amorphous Nb88Si12 oxide was studied in ML-r2SCAN meta-GGA (remark: a learned potential made the glass), where its DC dielectric constant equals 19.9. Within ML-r2SCAN meta-GGA, a RuGa/4H-SiC(0001) Schottky junction is found to have an interfacial energy of 1.53 J m⁻².